Estimates, from a fitted model

Columns: ML-estimated band gap [electron volts]; ML-estimated highest phonon frequency [meV]; ML-estimated formation energy [eV per atom]; ML-estimated characteristic Debye temperature [K]; ML-estimated α_L [10⁻⁶ K⁻¹]
ScCS0.1O2.9, 4.51 193 -2.58 489 7.9
ordered SrBaB2O5, 5.45 173 -3.08 330 13.6
B3CeHo4Na6S15, 2.60 96.0 -1.64 281 14.4
Ag2BeO2, 2.04 104 -1.23 251 11.8
GaSe8Tl4, 1.28 33.3 -0.34 142 18.3
AgIn2LiS6Sn, 2.03 51.1 -0.72 232 11.2
C30H38Br2O2S2, 2.47 403 -0.04 255 31.3
CCsFS3Sr, 4.01 152 -1.66 208 23.4
BaCuDyS3 (No. 63), 2.35 35.9 -1.95 272 13.8
CuW0.74Mo0.26O4, 2.22 116 -1.72 375 9.3
ZnGe0.1Si0.9P2, 2.10 61.5 -0.42 461 5.6
In2Rb2S6Si, 3.24 68.5 -1.10 201 17.7
SrGeB1.92Bi0.08O6, 5.14 161 -2.65 528 8.8
WSe1.25S0.75, 1.80 51.2 -0.74 239 7.9
Hf0.51Ti0.49Se2, 0.32 33.2 -1.33 208 14.3
O9Ta3Tm, 4.11 116 -3.30 436 6.6